Approximate values from a learned model for possibly hypothetical materials

[ML-r2SCAN, with HSE06's ε∞] Y₄Zr₅GeO₁₈ [No. 1]: static dielectric constant = 20.5